A machine-learned model estimated all of the following values to approximate the stated functional; they are not calculations or measurements. Some random noise has been added.

With exchange and correlation described by estimated r2SCAN, the best-site segregation energy (interface minus semiconductor interior) for the LaSn3/Si(110) heterointerface hosting one Zn atom in place of a host Si atom (remark: an idealized interface) is -2.61 eV.
Within estimated HSE06, the pair binding energy (neutral charge states, negative if unbound) for vanadium on the Si sublattice with F at a site normally held by Si as its nearest neighbour in SiGe comes to about 0.8 eV.
The estimated r2SCAN number for the solute segregation energy (energy with the dopant at its preferred interface site less that with it in the semiconductor) of an interstitial Mn atom sitting between the Mo3Ge film and the Si(110) surface (remark: an idealized interface) is -2.99 eV.
The predicted pair binding energy (energy of the isolated neutral defects minus that of the neutral pair) for the first-neighbour pair formed by Ge substituting for Al and Ti at an interstitial site in wurtzite AlN, using estimated HSE06, is 0.5 eV.
System: a complex of Mo at a site normally held by Si and one Co atom in an interstitial position at nearest-neighbour separation in silicon; functional: estimated HSE06; pair binding strength (energy by which the neutral pair lies below its separate neutral constituents): about 1.8 eV.
According to estimated r2SCAN, the interfacial work of separation (both surfaces relaxed, impurity retained by the one that binds it more strongly) for Ta(110) bonded to bixbyite-type In2O3(110) with C at a dose of 4.1e14 cm^-2 in between (remark: not checked against measurements) equals about 3.1 J/m2.
Here the binding energy (energy released when two neutral defects form a neutral pair) for a defect pair in SiGe, ordered as zinc blende (the real alloy is random) with the Re_Ge substitutional defect next to vanadium on the Si sublattice is given by estimated HSE06 as 2.1 eV.
At the estimated HSE06 level, the capture energy (drop in energy on adding one neutral interstitial to the neutral cluster) for the defect in Si made by adding a single Na interstitial to a vacancy decorated with two C on adjacent substitutional sites is about 3.7 eV.
For a system consisting of a complex of the Na_Si substitutional defect and the H_i defect at nearest-neighbour separation in SiGe, the estimated HSE06 binding energy (drop in energy from two distant neutral defects to one neutral pair) is about 2.3 eV.
In estimated r2SCAN, the relaxed work of separation (cost per unit area of detaching the film, with the impurity on the more favourable face) associated with Cr(110) in contact with bixbyite-type Y2O3(110) across an interface containing 6.3 H atoms per square nanometre (remark: not checked against measurements) is 1.0 J/m2.
For the nearest-neighbour configuration of one Pt atom in place of a host Ge atom and a single Cu atom replacing Ge in germanium, we find the estimated HSE06 association energy (energy released on pairing, with all species neutral) to be 0.6 eV.
